Estimated by a model fitted to DFT

| Formula | Functional | Remark | Work of separation [J/m^2] |
|---|---|---|---|
| Cu₃Sn(100)/Ru(10-11) junction | ML-r²SCAN+rVV10 | - | 4.1 |
| Cmcm TaB(010) on P63/m Nb3Te4(10-10) | ML-r²SCAN+rVV10 | - | 2.62 |
| Y₂C(0001)/HfB₂(10-11) junction | ML-r²SCAN+rVV10 | - | 2.75 |
| Sn(110)/t-ZrO₂(101) junction | ML-r²SCAN+rVV10 | this method failed a lab check: work of separation | 0.55 |
| P4/mmm FePd(001) on Pm-3m Ni3Si(100) | ML-r²SCAN+rVV10 | - | 4.65 |
| KBr(110)/K₂Pt(110) junction | ML-r²SCAN+rVV10 | - | 0.41 |
| TiSi₂(021) [Cmcm]/SnS₂(0001) junction | ML-r²SCAN+rVV10 | this method failed a lab check: work of separation | 1.51 |
| Zn₃Mo₂O₉(001)/cubic C(110) junction | ML-r²SCAN+rVV10 | - | 1.4 |
| Fe(110)/TiB(210) | ML-r²SCAN+rVV10 | this method has passed no lab check, and failed one on pairs that react | 4.46 |
| cubic C(100)/MoO₃(100) junction | ML-r²SCAN+rVV10 | - | 2.12 |
| Na₃OCl(100)/NaMgAs(001) junction | ML-r²SCAN+rVV10 | - | 1.04 |
| Cmcm HfTe5(010) on Cmcm BaZnOS(011) | ML-r²SCAN+rVV10 | this method failed a lab check: work of separation | 0.38 |